Estimates, from a fitted model

# ML-estimated φ [eV]; ML-estimated Young's modulus [gigapascals]; ML-estimated bulk modulus [gigapascals]; ML-estimated thermal conductivity [W/(m K)]; ML-estimated enthalpy of formation from the elements [eV/atom]
AgBi0.15Sb0.85Te2 is 4.87, 53, 46, 4.9, -0.14
TiC0.9024O0.0576 is 4.18, 457, 240, 36, -1.06
Bi6 S6 Sc4 Te9 is 5.19, 49.7, 39, 0.9, -0.80
Ba1 Na3 O1 is 2.62, 15.7, 15, 17, -1.01
Lu0.2La0.8 (space group P63/mmc) is 3.20, 43.1, 31, 11, -0.06
H8C2S2I3BrO4 is 4.90, 12.3, 10, 0.9, -0.55
As0.7Sb0.3 is 4.63, 73, 46, 6.6, -0.04
C0.672Ir0.288Nb is 3.95, 344, 270, 18, -0.62
Si0.21Ge0.79 is 4.85, 128, 79, 24, -0.04
silicon monoxide (SiO) is 4.76, 84, 39, 16, -2.12
Br1 Hf1 Sb1 is 4.05, 46.0, 30, 2.5, -1.00
potassium hexachlorotechnetate (K2TcCl6) is 5.25, 21.7, 18, 1.0, -1.61
As4 Ti3 is 4.63, 159, 100, 4.7, -0.86
Au5 Bi4 Se1 is 4.65, 45.8, 70, 9, -0.05
Cd1 F1 Mo2 is 4.15, 149, 140, 20, -0.61
lutetium hexaboride (LuB6) is 4.87, 203, 170, 42, -0.41